# Properties predicted by machine learning for materials that may not exist (not first-principles results)

Compound, Symmetry, Functional, Estimated band gap Eg [eV]
Pb₇Mg₄O₁₇, C2/c, ML-HSE, 1.59
RuGa₂Mn₂Ta₂O₁₄, P-1, ML-DD-r2SCANH with spin-orbit coupling, 1.60